Machine-learning estimates, not calculations

{"formula": "LaZn5(0001) [P6/mmm]/CdTe(111)A [F-43m] interface", "xc": "surrogate r²SCAN+rVV10", "remark": "this method failed a lab check: work of separation", "interfacial work of separation [J/m^2]": 1.2}
{"formula": "ZrB12(100) [Fm-3m]/Hf2Si(101) [I4/mcm] interface", "xc": "surrogate r²SCAN+rVV10", "interfacial work of separation [J/m^2]": 4.3}
{"formula": "I4/mmm WSi2(001) on P-421m BaSe3(001)", "xc": "surrogate r²SCAN+rVV10", "remark": "this method failed a lab check: work of separation", "interfacial work of separation [J/m^2]": 1.4}
{"formula": "Pt(001) on top of rock salt-type HfC(110)", "xc": "surrogate r²SCAN+rVV10", "remark": "this method has passed no lab check, and failed one on pairs that react", "interfacial work of separation [J/m^2]": 5.2}
{"formula": "Pt(110) [Fm-3m]/KYS2(10-14) [R-3m] interface", "xc": "surrogate r²SCAN+rVV10", "remark": "this method failed a lab check: work of separation", "interfacial work of separation [J/m^2]": 2.1}
{"formula": "Co2FeAl(111) [Fm-3m]/Ti2N(111) [P42/mnm] interface", "xc": "surrogate r²SCAN+rVV10", "interfacial work of separation [J/m^2]": 4.3}
{"formula": "CrSBr(001) [Pmmn]/MgSb2O6(101) [P42/mnm] interface", "xc": "surrogate r²SCAN+rVV10", "interfacial work of separation [J/m^2]": 0.3}
{"formula": "P4/mbm YB4(100) on Fm-3m Rb2TeCl6(111)", "xc": "surrogate r²SCAN+rVV10", "remark": "this method failed a lab check: work of separation", "interfacial work of separation [J/m^2]": 1.1}
{"formula": "Pd(111) [Fm-3m]/BiSe2(100) [C2/m] interface", "xc": "surrogate r²SCAN+rVV10", "remark": "this method failed a lab check: work of separation", "interfacial work of separation [J/m^2]": 2.4}
{"formula": "Pd2Si(10-10) [P-62m]/AlGaN2(010) [Pmc21] [wurtzite (10-10)] interface", "xc": "surrogate r²SCAN+rVV10", "remark": "this method failed a lab check: work of separation", "interfacial work of separation [J/m^2]": 2.3}
{"formula": "YInO3(10-10) [P63cm]/CdSe(100) [F-43m] interface", "xc": "surrogate r²SCAN+rVV10", "interfacial work of separation [J/m^2]": 1.1}
{"formula": "Ta3N5(001) [Cmcm]/HfZrO4(110) [P-1] [baddeleyite (110)] interface", "xc": "surrogate r²SCAN+rVV10", "interfacial work of separation [J/m^2]": 2.5}